Estimates, from a fitted model

# ML-estimated compression modulus [GPa]; ML-estimated melting point T_m [kelvins]
Fe2AlC: 180, 1675
Cd1 O5 Si1 Ti1: 134, 1515
Eu0.25Zr0.75: 59, 1503
Cd2 Hg1 (space group P6_3/mmc): 43.8, 475
Cl24 Cs9 K2 Nd3 Te1: 15.7, 1006
AlGeTi (space group I41md): 109, 1702
B1 Co8 In1 O21 Ta4: 173, 1758
SrMg3O4: 130, 2344
Nd0.0004Al0.0406Si0.965H0.017O2: 65, 1513
RbKPdO2: 57, 1185
Sn2.9Tl0.1Ag2: 61, 617
Zr0.9Ta0.1C0.94: 227, 3523
As2 S2 Se2 Sr1: 26.8, 844
S16 Sn7 Ti1: 34.1, 1003
ordered GeTe0.5S0.5: 38.7, 835
Cl1 Sb2 Se1: 31.0, 696